Estimates, from a fitted model

For the model, NdMg6 gets an ML-estimated electron work function of 3.2 eV.